# Approximate values from a learned model (not simulated directly)

[ML-r2SCAN+rVV10 with HSE06 band edges] cubic perovskite KTaO3(100)/rhombohedral NiTiO3(0001) heterojunction: valence offset (film less substrate) = -0.8 eV
[ML-r2SCAN+rVV10 with HSE06 band edges] R-3m B6P(10-11) on I-42d CuGaSe2(101): valence offset (film less substrate) = -0.9 eV